Surrogate-model predictions

LaZn₅(11-21)/Sr₄P₂O(001); ML-predicted r²SCAN+rVV10 (remark: this method failed a lab check: work of separation); interface separation energy 1.4 J/m2
ruthenium(0001)/hafnium triselenide (001); ML-predicted r²SCAN+rVV10 (remark: this method failed a lab check: work of separation); interface separation energy 1.7 J/m2
Fm-3m InTe(111) on Pm-3m CuAu3(111); ML-predicted r²SCAN+rVV10; interface separation energy 1.6 J/m2
P63/mmc C(0001) on F-43m BN(111)A; ML-predicted r²SCAN+rVV10 (remark: this method failed a lab check: work of separation); interface separation energy 0.5 J/m2
hexagonal carbon(0001)/LaNi₂(111); ML-predicted r²SCAN+rVV10; interface separation energy 1.2 J/m2
copper(111)/GST(0001); ML-predicted r²SCAN+rVV10 (remark: this method failed a lab check: work of separation); interface separation energy 1.1 J/m2
magnesium bismuthate (100)/Zr₃GeO₈(001); ML-predicted r²SCAN+rVV10; interface separation energy 1.2 J/m2
Pm-3m HfIr3(111) on Fm-3m Au(111); ML-predicted r²SCAN+rVV10; interface separation energy 3.7 J/m2
Pnma Pt2Ge3(100) on P-6m2 InSe(0001); ML-predicted r²SCAN+rVV10 (remark: this method failed a lab check: work of separation); interface separation energy 0.8 J/m2
Cmce Ga(001) on R-3m Sb(01-15); ML-predicted r²SCAN+rVV10; interface separation energy 0.8 J/m2
iridium oxide (100)/nickel monoaluminide (110); ML-predicted r²SCAN+rVV10; interface separation energy 3.4 J/m2
Nb₃Te₄(10-10)/calcium tungstate (001); ML-predicted r²SCAN+rVV10 (remark: this method failed a lab check: work of separation); interface separation energy 0.8 J/m2
rock salt-type magnesium oxide (110)–iridium(001) interface; ML-predicted r²SCAN+rVV10 (remark: this method failed a lab check: a work of adhesion's change between two substrates); work of interfacial separation per unit area 2.1 J/m2
Y(0001) on Si3N4(10−10) (β-silicon nitride structure); ML-predicted r²SCAN+rVV10 (remark: this method failed its lab check); work of interfacial separation per unit area 3 J/m2
CoGa₃(001)/gold(111); ML-predicted r²SCAN+rVV10; interface separation energy 2.6 J/m2
I-4 Ti3Ge(101) on Pca21 HfO2(210); ML-predicted r²SCAN+rVV10 (remark: this method failed a lab check: work of separation); interface separation energy 2.2 J/m2